Surrogate-model predictions

crystal, space group, system, method, result
alpha-Al2O3, -, Sn_{Al}–Na_{Al} pair, surrogate DFT-HSE06, binding energy of the complex (energy cost of separating the pair) for Na_{Al}^-1 + Sn_{Al}^+1 -> (Na_{Al}–Sn_{Al})^0 0.79 eV
gallium nitride GaN, -, N_{i}–F_{i} pair, ML-estimated DFT-HSE06, binding energy of the complex (energy cost of separating the pair) for F_{i}^-1 + N_{i}^-1 -> (F_{i}–N_{i})^-2 0.16 eV
C, "Fd-3m, #227", Na_{i}–C_{i} pair, ML-predicted DFT-HSE06, binding energy of the complex (energy cost of separating the pair) for Fermi level in the middle of the gap 1.63 eV
alpha-quartz SiO2, "P3221, #154", Zn_{Si}–C_{Si} pair, ML-DFT-HSE06, binding energy of the complex (energy cost of separating the pair) for C_{Si}^0 + Zn_{Si}^-1 -> (C_{Si}–Zn_{Si})^-1 1.12 eV
hafnium zirconium oxide HfZrO4, "Pc, #7", "Re_{Zr}–Mg_{Hf} pair, ordered alloy structure", ML-predicted DFT-HSE06, binding energy of the complex (energy cost of separating the pair) for neutral pair from neutral constituents 5.18 eV
2H-MoS2, -, Zr_{Mo}–P_{S} pair, ML-DFT-HSE06, binding energy of the complex (energy cost of separating the pair) for P_{S}^-1 + Zr_{Mo}^-2 + h⁺ -> (P_{S}–Zr_{Mo})^-2 -0.34 eV
β-Si3N4, -, Mg_{Si}–K_{Si} pair, estimated DFT-HSE06, binding energy of the complex (energy cost of separating the pair) for neutral pair from neutral constituents 2.41 eV
diamond cubic Si, Fd-3m, "Pt on Si's site next to interstitial vanadium (V, which isn't a vacancy)", ML-estimated DFT-HSE06, binding energy of the complex (energy cost of separating the pair) for Pt_{Si}^0 + vanadium_{i}^+1 -> (Pt_{Si}–vanadium_{i})^+1 1.24 eV
4H-SiC, -, Co_{i}–Cl_{Si} pair, surrogate DFT-HSE06, binding energy of the complex (energy cost of separating the pair) for neutral pair from neutral constituents 2.22 eV
wurtzite AlN, P63mc, Na on Al's site next to Zr on Al's site, ML-predicted DFT-HSE06, binding energy of the complex (energy cost of separating the pair) for Fermi level at the conduction band minimum -0.08 eV
monoclinic HfO2, -, N_{i}–Lu_{Hf} pair, ML-predicted DFT-HSE06, binding energy of the complex (energy cost of separating the pair) for Lu_{Hf}^-1 + N_{i}^+2 -> (Lu_{Hf}–N_{i})^+1 0.8 eV
β-Ga2O3, C2/m, W on Ga's site next to interstitial Be, ML-estimated DFT-HSE06, binding energy of the complex (energy cost of separating the pair) for neutral pair from neutral constituents 0.45 eV